Estimates for ideal, clean interfaces

We ran ML-predicted r2SCAN+rVV10 on Pb(111) on HfO2(−111) (baddeleyite structure) (remark: this method failed a lab check: a work of adhesion's change between two substrates) and found that its work of separation W$_{sep}$ is 0.51 J/m^2. We ran ML-predicted r2SCAN+rVV10 on L10 NbIr(100) on top of hexagonal BN(0001) (remark: this method failed a lab check: work of separation) and found that its work of separation W$_{sep}$ is 0.89 J/m^2. When Fm-3m YH2(111) on Pm-3m HoTl(110) is calculated with ML-predicted r2SCAN+rVV10, the work of separation W$_{sep}$ is 1.51 J/m^2. We ran ML-predicted r2SCAN+rVV10 on cubic AlSb(110) on top of δ-ZnCl$_{2}$(010) and found that its work of separation W$_{sep}$ is 0.84 J/m^2.